crystal  symmetry  method  predicted energy gap [eV]
PtAu2Zn3  P-3m1, #164  ML-r²SCAN  0.00
bismuth thiophosphate (BiPS4)  C2/c, #15  ML-r2SCAN+rVV10  1.85
In4CoBr5  C2/m  ML-r²SCAN  0.65
Zn2Sn8Rh3  P-3m1  ML-r²SCAN  0.00
Mg23InPaW7O48  P-1, #2  ML-r2SCANh  4.22
Sr2LaCu6  P6/mmm, #191  ML-r²SCAN  0.00
calcium hydroxychloride (Ca(OH)Cl)  P-3m1, #164  ML-r²SCAN  5.65
Ba3Cu2O5  Pmmn  ML-r²SCAN  0.79
ScNb3O6  P6322, #182  ML-r²SCAN  1.40
CoMnTeO6  P42nm, #102  ML-r2SCAN+U  0.45
CsLiSn2N2  C2221  ML-r2SCAN+rVV10  1.10
B8H26C11N6Cl2O2  P21  ML-r2SCAN+rVV10  4.67